Estimates for ideal, clean interfaces

estimated r2SCAN+rVV10 run on Cu3Au(111) on rock salt-structured LiF(001) (remark: this method failed a lab check: a work of adhesion's change between two substrates) finished: interfacial work of separation = 0.38 J/m²
estimated r2SCAN+rVV10 run on film of W(110) [Pm-3n] on YB6(110) [Pm-3m] finished: interfacial work of separation = 4.7 J/m²
estimated r2SCAN+rVV10 run on film of TaNi2(110) [I4/mmm] on NaI(100) [Fm-3m] (remark: this method failed a lab check: work of separation) finished: interfacial work of separation = 0.57 J/m²
estimated r2SCAN+rVV10 run on film of AuSn(10-11) [P63/mmc] on BiPO4(10-10) [P3121] (remark: this method failed a lab check: work of separation) finished: interfacial work of separation = 0.64 J/m²
estimated r2SCAN+rVV10 run on Ibam SiS2(010) on I4/mmm Rb2HgO2(101) finished: interfacial work of separation = 0.17 J/m²
estimated r2SCAN+rVV10 run on Pb(001) on rock salt-structured TiN(110) (remark: this method has passed no lab check, and failed one on pairs that react) finished: interfacial work of separation = 1.32 J/m²
estimated r2SCAN+rVV10 run on Pnnm CrB4(001) on P63/mmc Ta2GaC(0001) finished: interfacial work of separation = 5.41 J/m²
estimated r2SCAN+rVV10 run on film of PbS(111) [Fm-3m] on Bi2Te2Se(0001) [R-3m] finished: interfacial work of separation = 0.32 J/m²
estimated r2SCAN+rVV10 run on film of Nb3Al2C(100) [P4132] on Bi12GeO20(100) [I23] (remark: this method failed a lab check: work of separation) finished: interfacial work of separation = 2.36 J/m²
estimated r2SCAN+rVV10 run on film of RuTe2(111) [Pa-3] on FeGa3(111) [P42/mnm] finished: interfacial work of separation = 1.98 J/m²
estimated r2SCAN+rVV10 run on Hf(0001) on C-terminated tungsten carbide-structured WC(0001) (remark: this method has passed no lab check, and failed one on pairs that react) finished: interfacial work of separation = 8.07 J/m²
estimated r2SCAN+rVV10 run on film of Cu(111) [Fm-3m] on Ba2NF(10-14) [R-3m] (remark: this method failed a lab check: work of separation) finished: interfacial work of separation = 1.15 J/m²
estimated r2SCAN+rVV10 run on film of AlP(110) [F-43m] on FeP2(101) [Pnnm] finished: interfacial work of separation = 1.76 J/m²
estimated r2SCAN+rVV10 run on Cu(001) on anti-CdI2-structured Nb2C(01−11) (remark: this method has passed no lab check, and failed one on pairs that react) finished: interfacial work of separation = 3.28 J/m²
estimated r2SCAN+rVV10 run on Pnma NiGe(101) on Fm-3m Pd(110) finished: interfacial work of separation = 3.91 J/m²
estimated r2SCAN+rVV10 run on film of Nb2GaC(0001) [P63/mmc] on NdMg2(111) [Fd-3m] finished: interfacial work of separation = 3.11 J/m²
estimated r2SCAN+rVV10 run on Fm-3m Ag(111) on Pnma Co2Si(001) finished: interfacial work of separation = 2.5 J/m²
estimated r2SCAN+rVV10 run on film of Pd4S(100) [P-421c] on Bi2Al4O9(010) [Pbam] (remark: this method failed a lab check: work of separation) finished: interfacial work of separation = 0.84 J/m²
estimated r2SCAN+rVV10 run on film of YZn(111) [Pm-3m] on NbO(100) [Pm-3m] finished: interfacial work of separation = 3.01 J/m²
estimated r2SCAN+rVV10 run on film of MgH2(100) [P42/mnm] on MgTe(10-10) [P63mc] finished: interfacial work of separation = 0.39 J/m²
estimated r2SCAN+rVV10 run on film of TiRu(100) [Pm-3m] on Ga4GeO8(20-1) [C2/m] (remark: this method failed a lab check: work of separation) finished: interfacial work of separation = 1.78 J/m²
estimated r2SCAN+rVV10 run on Pb(111) on Sn-ended Ti2SnC(0001) (211 MAX structure) (remark: this method has passed no lab check, and failed one on pairs that react) finished: interfacial work of separation = 1.14 J/m²
estimated r2SCAN+rVV10 run on film of TaNi2(110) [I4/mmm] on CoPt(101) [P4/mmm] finished: interfacial work of separation = 4.98 J/m²
estimated r2SCAN+rVV10 run on P42/mnm TaO2(110) on P-3m1 Nd2O3(01-11) (remark: this method failed a lab check: work of separation) finished: interfacial work of separation = 1.95 J/m²